Properties predicted by machine learning for possibly hypothetical materials.

Calculations on WSi₂N₄ (space group #194) (temp. 300 K) with ML-r2SCAN meta-GGA yield a lattice contribution to thermal conductivity in the isotopically pure limit of 195 W/m-K.
Calculations on K₂BeGeTeS₃ (space group #2) (temperature: 300) with ML-r2SCAN meta-GGA yield an isotope-pure κph at T = 300 K, averaged over directions (BTE, r2SCAN) of 0.76 W/m-K.
With ML-r2SCAN meta-GGA, we obtain for BaBeSbF (space group #129) (temperature: 300) an isotope-pure κph at T = 300 K, averaged over directions (BTE, r2SCAN) of 5.7 W/m-K.
With ML-r²SCAN+U+rVV10, we obtain for InOCl (space group #59) (temp. 300 K) a lattice contribution to thermal conductivity in the isotopically pure limit of 7.7 W/m-K.
With ML-r²SCAN+rVV10, we obtain for Bi₂SSe₂ (space group #2) (temp. 300 K) a lattice contribution to thermal conductivity in the isotopically pure limit of 0.96 W/m-K.
With ML-r2SCAN meta-GGA, we obtain for SrGd₂O₄ (space group #62) an isotope-pure κph at T = 300 K, averaged over directions (BTE, r2SCAN) of 3.07 W/m-K.
Calculations on Rb₂Ba₂MgSnAs₄ (space group #2) (temp. 300 K) with ML-r2SCAN meta-GGA yield a lattice contribution to thermal conductivity in the isotopically pure limit of 0.65 W/m-K.
With ML-r²SCAN+rVV10, we obtain for Ba₄Pb₂Se₃S₃ (space group #160) an isotope-pure κph at T = 300 K, averaged over directions (BTE, r2SCAN) of 1.26 W/m-K.
With ML-r2SCAN meta-GGA, we obtain for GeBPO₅ (space group #15) (temp. 300 K) a lattice contribution to thermal conductivity in the isotopically pure limit of 2.98 W/m-K.
With ML-r2SCAN meta-GGA, we obtain for Ca7Bi2SiO6 (space group Ccce) (at 300 K) a lattice contribution to thermal conductivity in the isotopically pure limit of 2.14 W/m-K.
With ML-r2SCAN meta-GGA, we obtain for Li₈IrO₆ (space group #148) (temperature: 300) an isotope-pure κph at T = 300 K, averaged over directions (BTE, r2SCAN) of 4.4 W/m-K.
With ML-r²SCAN+rVV10, we obtain for CsRbCa₂P₂ (space group #99) (temp. 300 K) a lattice contribution to thermal conductivity in the isotopically pure limit of 1.60 W/m-K.
With ML-r2SCAN meta-GGA, we obtain for YOF (space group #216) an isotope-pure κph at T = 300 K, averaged over directions (BTE, r2SCAN) of 13.4 W/m-K.
Calculations on SrCaZnBi₂ (space group #36) (temp. 300 K) with ML-r²SCAN+rVV10 yield a lattice contribution to thermal conductivity in the isotopically pure limit of 1.37 W/m-K.
Calculations on AlGa₇Sn₁₁ (space group #1) (temperature: 300) with ML-r²SCAN+rVV10 yield an isotope-pure κph at T = 300 K, averaged over directions (BTE, r2SCAN) of 4.9 W/m-K.
With ML-r²SCAN+rVV10, we obtain for Y₄CuSb₉Se₂₀ (space group #150) (temp. 300 K) a lattice contribution to thermal conductivity in the isotopically pure limit of 0.70 W/m-K.
With ML-r²SCAN+rVV10, we obtain for Zn6InSi28TeP5 (space group P2/c) (at 300 K) a lattice contribution to thermal conductivity in the isotopically pure limit of 10.0 W/m-K.
With ML-r2SCAN meta-GGA, we obtain for CaGeTe₂ (space group #8) (temperature: 300) an isotope-pure κph at T = 300 K, averaged over directions (BTE, r2SCAN) of 2.07 W/m-K.
Calculations on GdAlTl₉Te₇ (space group #9) (temp. 300 K) with ML-r²SCAN+rVV10 yield a lattice contribution to thermal conductivity in the isotopically pure limit of 0.249 W/m-K.
Calculations on K₂CrP₂S₇ (space group #1) with ML-r²SCAN+rVV10 yield an isotope-pure κph at T = 300 K, averaged over directions (BTE, r2SCAN) of 0.71 W/m-K.
Calculations on Sr₂CaBe₆As₆ (space group #11) with ML-r2SCAN meta-GGA yield an isotope-pure κph at T = 300 K, averaged over directions (BTE, r2SCAN) of 5.9 W/m-K.
Calculations on Cu₂FeGeSe₄ (space group #121) (temp. 300 K) with ML-r2SCAN meta-GGA yield a lattice contribution to thermal conductivity in the isotopically pure limit of 7.0 W/m-K.
Calculations on SrAlTaO5 (space group C2/c) (at 300 K) with ML-r2SCAN meta-GGA yield a lattice contribution to thermal conductivity in the isotopically pure limit of 4.4 W/m-K.
Calculations on ZnInPS (space group #160) with ML-r2SCAN meta-GGA yield an isotope-pure κph at T = 300 K, averaged over directions (BTE, r2SCAN) of 14.3 W/m-K.